Machine-learning estimates, not calculations

- AlN, lithium on the aluminum site paired with a vanadium interstitial: ML-estimated DFT-HSE06 binding energy (positive if they attract) (Li_Al(-2) + vanadium_i(0) → Li_Al–vanadium_i(-2)) 0.8 eV
- polar orthorhombic HfO2, As occupying one O site and the V_Hf defect side by side: surrogate HSE06 reaction energy gain for As_O(+5) + v_Hf(0) → As_O–v_Hf(+5) 6.75 eV
- wurtzite GaN, single Cr interstitial as a nearest neighbour of one S atom in place of a host N atom: estimated HSE06 binding energy of the complex formed via S_N(+1) + Cr_i(+3) → S_N–Cr_i(+4) -1.78 eV
- monoclinic ZrO2, complex of Nb replacing a Zr atom and substitutional W on the Zr sublattice: surrogate HSE06 binding energy at E_F = the host's own trapped hole's level -0.14 eV
- CdTe [F-43m], Zr_i [+1], zinc-blende: ML-predicted HSE06 activation energy for migration 1.35 eV
- SiC, Re_C bound to a nearest-neighbour C vacancy in the +2 charge state, 4H: ML-predicted r2SCAN energy barrier for diffusion (excluding formation) 4.79 eV
- LaAlO3 [R-3c], migration of interstitial Fe, rhombohedral, charge +1: surrogate r2SCAN rate-limiting migration barrier 1.72 eV
- theta-Al2O3, empty Al lattice site as a nearest neighbour of P on the O sublattice: estimated HSE06 charge-conserving binding energy for P_O(+1) + v_Al(-2) → P_O–v_Al(-1) 3.93 eV
- Hf0.5Zr0.5O2 in hafnia's polar orthorhombic form, with Hf and Zr in alternate (001) planes, Sc substituting for Hf and the O_i defect side by side: surrogate HSE06 binding energy evaluated at the conduction band's bottom -0.04 eV
- zinc-blende GaAs [F-43m], N interstitial beside Al on the Ga site: surrogate HSE06 binding energy (attraction positive) for Al_Ga(0) + N_i(0) → Al_Ga–N_i(0) 0.33 eV
- quartz-type GeO2, nearest-neighbour pair of a single N atom replacing O and an extra Cr atom between lattice sites: ML-estimated HSE06 binding energy of the pair in charge state -1 0.81 eV
- bulk 2H-MoS2, In on the Mo site next to a S vacancy: estimated HSE06 (remark: shallow levels aren't counted) ε(0/-1) above the valence band maximum 0.07 eV
- Si [Fd-3m], migration of interstitial titanium, diamond-cubic, charge +2: estimated HSE06 migration barrier 1.63 eV
- ZnSe [F-43m], C migration by the vacancy mechanism, zinc-blende, on Se's site, paired with a vacancy of Se, charge +2: ML-estimated HSE06 rate-limiting migration barrier 1.74 eV
- ZnO, substitutional Ti on the Zn sublattice diffusing with a Zn vacancy, q = -1, wurtzite: estimated r2SCAN rate-limiting migration barrier 1.45 eV
- SiGe, ordered as zinc blende (the real alloy is random), P at a Si site next to an extra, interstitial Ni atom: estimated HSE06 binding energy associated with P_Si(+1) + Ni_i(0) → P_Si–Ni_i(+1) 0.02 eV
- rhombohedral YOF, mobile interstitial Si [0]: estimated r2SCAN kinetic barrier to long-range diffusion 1.32 eV
- Y3Al5O12, As_O bound to a nearest-neighbour O vacancy in charge state +1, garnet: ML-r2SCAN migration barrier 2.41 eV
- cubic BAs [F-43m], interstitial Cl next to interstitial O: ML-predicted HSE06 (remark: shallow levels aren't counted) transition level above valence band (+1/0) 0.96 eV
- Ge [Fd-3m], Ga(i) with charge +3, diamond-cubic: surrogate HSE06 migration barrier 0.82 eV
- crystalline InGaZnO4, with Ga and Zn ordered in rows, B in place of one Zn atom paired with W at an In site: estimated HSE06 fixed-charge binding energy (q = +2) -0.14 eV
- zircon, ZrSiO4, +2 state of the interstitial Zn atom: ML-HSE06 migration barrier 0.1 eV
- rocksalt MgO, Sn incorporated on the Mg sublattice adjacent to a vanadium interstitial defect: ML-estimated HSE06 pairing energy (positive = bound) for Sn$_{\mathrm{Mg}}$[2+] + vanadium$_{\mathrm{i}}$[3+] -> (Sn$_{\mathrm{Mg}}$-vanadium$_{\mathrm{i}}$)[5+] -2.27 eV
- β-Ga2O3, one N atom in an interstitial position with a single C interstitial as its nearest neighbour: ML-predicted HSE06 binding energy of the pair in charge state +1 2.27 eV